Values estimated by a neural network for materials that may not exist

## Sc3Ni4Al intermetallic [R-3m]
ML-DFT (r2SCAN) results
A_U: 0.11

## Ti28AlV21Fe3W7 [Cmcm]
ML-DFT (r2SCAN) results
A_U: 0.19

## La6ScCo13Sn2Pt2 [P-3]
ML-DFT (r2SCAN) results
A_U: 0.8

## BHf4Zn [P4/mmm]
ML-DFT (r2SCAN) results
A_U: 0.8

## MgCl12C2 [C2/c]
ML-DFT (r2SCAN) results
A_U: 0.9

## Ti3Rh2Si4 (titanium rhodium silicide) [C2/m]
ML-DFT (r2SCAN) results
A_U: 0.8

## Pa3Ag5I9Cl8 [I4/mmm]
ML-r2SCAN+rVV10 results
A_U: 1.4

## Y2K3Zn intermetallic [Cm]
ML-DFT (r2SCAN) results
A_U: 1.5

## MoPd8Pt2 intermetallic [P-1]
ML-DFT (r2SCAN) results
A_U: 0.7

## NiAc4O7 [Cmcm]
ML-r2SCAN+U results
A_U: 0.6

## TaNiAs (tantalum nickel arsenide) [Pnma]
ML-DFT (r2SCAN) results
A_U: 0.3

## Y2GaAl2 [C2/m]
ML-DFT (r2SCAN) results
A_U: 0.4

## Mg8ScCuRu2 intermetallic [R-3]
ML-DFT (r2SCAN) results
A_U: 1.9

## Zn7Te10 (zinc telluride) [R32]
ML-r2SCAN+rVV10 results
A_U: 0.25

## Sc2ThPdCu2Al3 [Amm2]
ML-DFT (r2SCAN) results
A_U: 1.2

## LiAu6InSn8 [P3m1]
ML-DFT (r2SCAN) results
A_U: 0.7

## NaHF2 [I4/mcm]
ML-DFT (r2SCAN) results
A_U: 0.4

## LaNiRhSnP [P4/nmm]
ML-DFT (r2SCAN) results
A_U: 0.24

## BaMgZnF6 (barium magnesium zinc fluoride) [C2/m]
ML-r2SCAN+U results
A_U: 1.7

## Ti3FeCo3Sn5 [C2/m]
ML-DFT (r2SCAN) results
A_U: 0.20

## MgHf3Cu4 intermetallic [Cc]
ML-DFT (r2SCAN) results
A_U: 0.8

## MgTi3N2 (magnesium titanium nitride) [P63/mmc]
ML-DFT (r2SCAN) results
A_U: 0.9

## Mg2GaAs (magnesium gallium arsenide) [R-3m]
ML-DFT (r2SCAN) results
A_U: 1.0

## NiPtO2 (nickel platinum oxide) [R-3m]
ML-r2SCAN+U results
A_U: 1.5

## MnAl4O7 (manganese aluminum oxide) [P-1]
ML-r2SCAN+U results
A_U: 0.7

## NiMnSe3 [P-1]
ML-DFT (r2SCAN) results
A_U: 1.9

## CaMnB4 (calcium manganese boride) [Pbam]
ML-DFT (r2SCAN) results
A_U: 0.14

## Na2Ni2USe4 (sodium nickel uranium selenide) [P-1]
ML-DFT (r2SCAN) results
A_U: 1.1

## Y10Co2Te4Ir3Se6 [R-3m]
ML-r2SCAN+rVV10 results
A_U: 0.3

## NdTiPt [Pnma]
ML-DFT (r2SCAN) results
A_U: 0.5

## Ni4CuGaN2 (nickel copper gallium nitride) [P-6m2]
ML-DFT (r2SCAN) results
A_U: 0.3

## Ta4B2AsTe [P-6m2]
ML-DFT (r2SCAN) results
A_U: 0.21